Rough figures, taken from calculations and perturbed at random.

Note that the approximate DFT-r2SCAN substitutional impurity energy on the gallium site in the bulk region of In₀.₂₅Ga₀.₇₅As, referenced to the principal interface site for Ga- or In-site Zn at the In₀.₂₅Ga₀.₇₅As-on-GaAs(001) interface (1.56·10¹⁴ at./cm²) is about -0.03 eV.
For S in place of P at the interface of In0.5Al0.5P on In0.5Ga0.5P(001) (1.55×10¹⁴ per cm²), the segregation energy from bulk In₀.₅Al₀.₅P at the approximate DFT-HSE06 level of theory is about 0.1 eV.
Estimated electron barrier from In₀.₄₃₇₅Al₀.₅₆₂₅As into In₀.₉₃₇₅Al₀.₀₆₂₅P for the InAlAs (In content 43.75%)/InAlP (In content 93.75%) heterojunction on a (001) InP substrate (approximate HSE06 with spin–orbit coupling): about -0.2 eV.
For the electron barrier from GeS into KN₃ for the tetragonal KN₃(112)/orthorhombic GeS(100) interface, the approximate r2SCAN+rVV10 with HSE06 band edges value is about 2.9 eV.
In the approximate dielectric-dependent hybrid with spin–orbit coupling description of the β-Al₁.₂₅In₀.₂₅Ga₀.₅O₃/β-(Al₀.₁₂₅Ga₀.₈₇₅)₂O₃ heterojunction on a (010) β-Al₁.₂₅In₀.₂₅Ga₀.₅O₃ substrate (remark: this method failed a lab check: barrier for holes), the hole barrier from β-Al₁.₂₅In₀.₂₅Ga₀.₅O₃ into β-Al₀.₂₅Ga₁.₇₅O₃ is -0.26 eV.
In approximate DFT-HSE06, the metastable (-1/0) thermodynamic transition level below the conduction band edge associated with F on O's site next to interstitial H in wurtzite BeO (P63mc) is about 0.62 eV.
Entry for a vertical MoSe₂/MoSi₂N₄ heterostructure of monolayers: approximate r2SCAN+rVV10 with HSE06 band edges electron barrier from MoSi₂N₄ into MoSe₂ = -0.58 eV.
